Rough figures, taken from calculations and perturbed at random.

The table lists the approximate r2SCAN+rVV10 separation work for CuPd(110) on a zircon-type HfSiO₄(101) substrate (remark: this method failed a lab check: a work of adhesion's change between two substrates) as 1.8 J m-2.
For reference, the approximate r²SCAN binding energy E_b (> 0 is attractive) for Y_Hf⁰ + Hᵢ⁺ → (Y_Hf–Hᵢ)⁺ for the (Y_Hf–Hᵢ) defect complex in hafnia (Pca2₁) is 0.3 eV.
For thallium substituted for germanium or silicon at the interface of Ge grown on Si(110) (1.59×10¹⁴ per cm²), we find the approximate HSE energy change on moving the impurity from bulk silicon to the interface to be about -0.4 eV.
The value we adopt for the approximate r2SCAN (VASP, unrelaxed, k points: 4, spin orbit: False) segregation energy E_seg from the bulk of Sn for Si in plane 3 (site 3, with 4 Si as neighbours) at a contact of amorphous Ni0.50Si0.50 on Si, sample 4 is about -0.58 eV.
For the interface between HfRh₃ and Ge(111) (remark: this method failed its lab check), approximate r2SCAN with HSE06 band edges gives the n-SBH as about 0.78 eV.
We consider C substituting for Ge at the interface between GaAs and the Ge(110) substrate (1.46×10¹⁴ per cm²), for which the approximate r²SCAN energy change on moving the impurity from bulk germanium to the interface is about -0.2 eV.
Applied to the (P_Si–Oᵢ) defect complex in beta-silicon nitride (remark: the host may rearrange around P_Si–O_i(-3)), approximate r²SCAN gives the (−/3−) thermodynamic transition level above the valence band edge as 5.15 eV.
Estimated formation energy of a vacancy for the Mn–vacancy pair moving on the Ta sublattice in bcc tantalum (Im3̄m) (approximate r²SCAN): about 2.90 eV.
For S migration by the vacancy mechanism in AlN (P63mc, wurtzite, on N's site, paired with a vacancy of N, charge +2) (remark: The guest and the vacancy have formal charges of one sign, so they may repel, and be kept together only by the definition), approximate HSE gives the highest transition-state energy among solute hops as 4.56 eV.
Checked the approximate r2SCAN (Ansatz, on VASP's structure, k points: 4) segregation energy E_seg from the bulk for interstitial P in the amorphous film of an a-Zr₀.₅₀Si₀.₅₀/Si contact (site 2, 3 Zr and 3 Si neighbors, sample 2) and got -1.3 eV.
The metastable (−/2−) thermodynamic transition level below the conduction band edge that approximate HSE assigns to the (In_Ga–Oᵢ) defect complex in monoclinic gallium(III) oxide is 1.17 eV.
Approximate r²SCAN puts the segregation energy per point defect for the Cu Σ5(210) GB with interstitial S (site 3) and C substituting for Cu at the small-volume site in the 2× supercell at -0.4 eV.
Question: For the (Al_Ti–Hᵢ) defect complex in anatase titanium dioxide, what is the (+/0) thermodynamic transition level below the conduction band edge in approximate HSE? Answer: 2.89 eV.
If you need the binding energy E_b (> 0 is attractive) for N_O⁺ + Si_Ge⁰ → (N_O–Si_Ge)⁺ for the (N_O–Si_Ge) defect complex in alpha-quartz germania (P3₁21), approximate HSE gives -0.19 eV.
The approximate r²SCAN prediction for the valence band discontinuity ΔE_v (positive if higher in In₀.₅Al₀.₅As) of the In₀.₅Al₀.₅As/In₀.₅Ga₀.₅As(001) interface is about -0.26 eV.
